# Learned estimates of DFT results for possibly hypothetical materials (not calculations)

ML-r2SCAN+rVV10 run on MoB(112)–Os(0001) interface (remark: this method failed a lab check) finished: interfacial work of separation = 5.06 J/m2
ML-r2SCAN run on Ga2V4CO [P-3m1] finished: compression modulus = 166 GPa
ML-r2SCAN run on a-InGaZnOx (In:Ga:Zn = 49:27:24) (remark: a learned potential made the glass) finished: ε(0) = 14.4
ML-HSE06 run on CaSr5S6 [C2/m], (1 0 -1) surface, from the bulk band edges finished: IP = 5.20 eV
ML-r2SCAN+rVV10 run on a-Ba0.53Al0.47O1.23 (remark: a learned potential made the glass) finished: tensile modulus = 57 GPa
ML-r2SCAN run on CdS(0001) with an AuGa2 overlayer finished: interfacial energy γ = 0.35 J/m2
ML-r2SCAN run on SnSr3OSe4 [Cmc2_1] finished: shear modulus of elasticity = 20.1 GPa
ML-PBEsol run on Al3O [R-3c], (10-10) surface finished: workfunction = 4.03 eV
ML-r2SCAN+rVV10 and HSE06 run on Te2IrRhBr2 [Pm] finished: static εr = 12.0
ML-r2SCAN+rVV10 run on film of CaF2(110) on Bi2S3(100) (remark: this method failed a lab check) finished: interfacial work of separation = 0.32 J/m2
an ML model of the study of adsorption in HSE06+D4 (starting from r2SCAN's structures) run on SnHgAgRh [F-43m], (3 3 1) surface finished: S adsorption energy (HSE06+D4) = -0.87 eV
ML-r2SCAN run on alpha-BaHfP2O8 (remark: without LO-TO splitting) finished: highest-frequency Γ mode without LO–TO splitting = 1195 cm-1
an ML model of the study of adsorption in HSE06 (starting from r2SCAN's structures) run on TaRuCu2 [I4/mmm], (001) surface finished: hydrogen adsorption energy calculated with the HSE06 hybrid functional = -0.61 eV
ML-r2SCAN run on Ir in Au at 550 K finished: Gibbs free energy of grain boundary segregation = -0.06 eV
ML-r2SCAN run on Al3Cu13 [Amm2] finished: bare plasma frequency ωpl = 7.42 eV
ML-HSE06 run on SnCu5MgP11 [P2_1/m], (1 0 0) surface, from the bulk band edges finished: IP = 5.03 eV